Within ML-r2SCAN+rVV10, I-42m Ag2ZnSnS4(110) on P63mc BeO(10-10) is found to have a shortest nearest-neighbor distance across the interface of 2.18 Å.
Within ML-r2SCAN meta-GGA, Mg2CrTeO8 (Cmmm) is found to have a phonon band center of 423 cm^-1.